Read every value below as a machine-learned estimate of what the stated method would give, not as a calculation or measurement. Some random noise has been added.

ML-r2SCAN meta-GGA segregation energy per dopant atom for In substituting for Si at the interface of ScGa on SiGe(110) (remark: an idealized interface): about -1.1 eV.
Note on an interface between Cu and Si(001) containing Co at an interstitial site (remark: an idealized interface): energy of segregation (dopant at the optimal interface site minus dopant in the semiconductor) with ML-r2SCAN meta-GGA is -1.6 eV.
At the ML-r2SCAN meta-GGA level, the minimum segregation energy (interface minus semiconductor interior, at the most favourable site) for a substitutional Bi atom at the Si3Ge(001) face beneath a layer of a-Y2Zr2O7 (remark: an idealized interface; a learned potential made the glass) is -0.8 eV.
Q: What is the ML-r2SCAN meta-GGA best-site segregation energy for substitutional Mg at the junction of CoSi2 (fluorite type) and Ge(111) (remark: an idealized interface)? A: -0.7 eV.
System: the Mo3Ga/Si(111) heterointerface hosting an extra Ta atom between lattice sites (remark: an idealized interface); functional: ML-r2SCAN meta-GGA; bulk-to-interface segregation energy: -2.9 eV.
ML-r2SCAN meta-GGA interfacial segregation energy (energy at the preferred interface site, taking the semiconductor interior as zero) for one Sc atom in an interstitial position located at the Si(111)/Mg (hcp) boundary (remark: an idealized interface): -0.44 eV.
If ML-r2SCAN meta-GGA is used for an interface between a-SiO2 and Ge(001) containing the C-on-Ge substitution (remark: an idealized interface; a learned potential made the glass), the resulting segregation energy (minimum dopant energy over interface sites minus its energy within the semiconductor) is -0.3 eV.
Checked the ML-r2SCAN meta-GGA interfacial segregation energy (energy at the preferred interface site, taking the semiconductor interior as zero) for Bi at a site normally held by Si at the interface between GdSi and SiGe(001) (remark: an idealized interface) and got about -2.30 eV.
We report the ML-r2SCAN meta-GGA segregation energy (energy change on moving the dopant from inside the semiconductor to its most stable interface site) for the F_i defect at the boundary between Si(110) and a film of NbIr (remark: an idealized interface) as about -1.6 eV.
For substitutional N on the Si site at the junction of a-La2O3 and Si(001) (remark: an idealized interface; a learned potential made the glass), the ML-r2SCAN meta-GGA segregation energy (final minus initial energy as the dopant leaves the semiconductor interior for the best interface site) is -1.0 eV.
If you need the energy of segregation (dopant at the optimal interface site minus dopant in the semiconductor) for VGe2 on Si(111) with a substitutional Ga atom at the interface (remark: an idealized interface), ML-r2SCAN meta-GGA gives about -0.9 eV.
Our ML-r2SCAN meta-GGA estimate of the segregation energy per dopant atom for an interface between TaNi2 (relaxed from COD 1522278) and SiGe(001) containing S at an interstitial site (remark: an idealized interface) is -1.6 eV.
For a system consisting of F at an interstitial site at the interface of Si(001) with an overlayer of Au (remark: an idealized interface), the ML-r2SCAN meta-GGA interfacial segregation energy (energy at the preferred interface site, taking the semiconductor interior as zero) is about -0.89 eV.
